Within ML-r2SCAN+rVV10, B<sub>8</sub>Br<sub>2</sub>CoH<sub>8</sub>N<sub>4</sub> in I4<sub>1</sub>22 is found to have a d(log moment)/d(log volume) of 0.03.